# Properties predicted by machine learning for real and hypothetical materials

With ML-r²SCAN+rVV10, we obtain for the Mg(0001) (P63/mmc)/Mg4Nb2O9(0001) (P-3c1) interface (remark: this method failed a lab check) a work of separation W_sep of 0.79 J/m^2. With ML-r²SCAN with HSE06's shift, we obtain for magnesium titanium oxide glass (Mg0.56Ti0.44O1.44) (remark: a learned potential made the glass; this method failed a lab check) an estimated Tauc gap of 4.37 eV. Calculations on TiAl2/Cd2SeTe(001) with ML-r2SCAN yield a specific interfacial energy of 0.73 J/m^2. Calculations on amorphous Sr44Si35Mg21 oxide with an ML model of a learned potential yield a mass density of 3.61 g/cm^3. With an ML model of the study of adsorption in HSE06+D4 (starting from r²SCAN's structures), we obtain for the (0 1 0) surface plane of In8V7O32P (Cmm2) an energy change on hydrogen adsorption using the HSE06 hybrid functional with Grimme's D4 dispersion of -1.11 eV. With ML-HSE06, we obtain for a La-on-Al substitution in barium bismuth aluminum selenide (Ba2BiAlSe5) (Cmc21) (remark: further charges may be stable) a (-1/0) thermodynamic transition level above the valence band edge of 2.13 eV. Calculations on magnesium rhodium nitride (Mg2Rh6N) (Fm-3m) with ML-r2SCAN yield a plasma energy of 5.14 eV. With ML-HSE06, we obtain for AsS glass (remark: a learned potential made the glass) an estimated energy gap excluding band tails of 2.45 eV. With ML-r2SCAN, we obtain for La5Co2Zn (P-1) a bulk modulus B of 33.9 GPa. With ML-r²SCAN+rVV10, we obtain for TiAl(101) deposited on SrMoO4(112) (scheelite type) (remark: this method failed a lab check) a work of separation W_sep of 1.46 J/m^2. With ML-HSE06, we obtain for K2GaAlS4 (I-4) an estimated band gap Eg of 4.26 eV. Calculations on monolayer MoSi2N4 on TiN(100) with ML-r²SCAN+rVV10 with HSE06 band edges (remark: this method failed a lab check) yield a Schottky barrier height for electrons of -0.09 eV.